# ML estimates (not calculations)

(310)-oriented Zr$_{5}$NbSi$_{4}$ surface (P4/m, no. 83) / ML-r²SCAN+rVV10 / surface energy σ: 2.45 J m-2
NbN(100)/1L arsenene junction / ML-r²SCAN+rVV10 / unrelaxed work of separation W$_{sep}$: 1.36 J m-2
interface of AgNbO$_{3}$ with K$_{0.5}$Ag$_{0.5}$NbO$_{3}$ on SrTiO$_{3}$(001) / an ML model of a dielectric-dependent hybrid + SOC (remark: this method failed a lab check) / valence band discontinuity ΔE$_{v}$ (positive if higher in the first layer): 0.37 eV
Na$_{2}$CoF$_{6}$ (P4$_{2}$/mmc, no. 131) / ML-HSE06 / formation energy: -2.26 eV atom⁻¹
ErPdHg (P-62m), neutral Pd vacancy, Pd-rich / ML-r2SCAN / energy of formation: 1.47 eV
Cs$_{2}$K$_{6}$Mg$_{2}$I$_{9}$Cl$_{3}$ (Pmc2$_{1}$, no. 26) / ML-r2SCAN / ion-clamped dielectric constant (r²SCAN): 2.80
Y2Ni2O5 (P21) / ML-r²SCAN+U / electronic part of the relative permittivity (ε$_{el}$): 4.67
Fe(OH)Br (C2/m, no. 12), 300 K / ML-r²SCAN+U / κ$_{lat}$ without phonon-isotope scattering: 2.87 W/mK
BaZrO$_{3}$(100)/SiC$_{2}$N$_{4}$(100) junction / ML-r²SCAN+rVV10 (remark: this method failed a lab check) / ideal work of separation (W$_{sep}$): 1.39 J m-2
Zr3Ti6In4Ag9Mo3 (R-3m), (02-21) surface / ML-r2SCAN / surface energy σ: 1.56 J m-2
amorphous Hf$_{0.45}$Zr$_{0.27}$Si$_{0.15}$Al$_{0.13}$O$_{1.94}$ / ML-r²SCAN+rVV10 (remark: a learned potential made the glass) / energy of formation ΔE$_{f}$: -3.53 eV atom⁻¹
amorphous Si74P16Mg10 oxide / ML-r²SCAN+rVV10 (remark: a learned potential made the glass) / density (d): 2.32 g/cm3
Ti$_{5}$In$_{2}$GaPd$_{2}$ (Pmmm, no. 47) / ML-r2SCAN / plasma frequency: 2.87 eV
crystalline PtC deposited on a-HfSiO$_{4}$ / ML-r2SCAN (remark: a learned potential made the glass; this method failed a lab check) / effective metal work function: 5.02 eV
Pd$_{9}$Ga$_{2}$Bi (P4/mmm, no. 123) / ML-r2SCAN / formation energy: -0.38 eV atom⁻¹
Pd(111)/1L ZrNCl junction / ML-r²SCAN+rVV10 with HSE06 band edges (remark: this method failed a lab check) / E$_{c}$ − E$_{F}$ at the interface: 0.27 eV